{"compound": "SrIr2In9", "space_group": "P6/mmm", "method": "ML-r2SCAN", "stiffness coefficient c33 [GPa]": 106}
{"compound": "CaY3Mg8Sc9 intermetallic", "space_group": "P2/m, no. 10", "method": "ML-r2SCAN", "stiffness coefficient c33 [GPa]": 85}